# Neural-network predictions

ML-G0W0 with spin-orbit coupling run on Bi3SbSe6 [P2_1/m, monoclinic] finished: estimated bandgap energy = 0.92 eV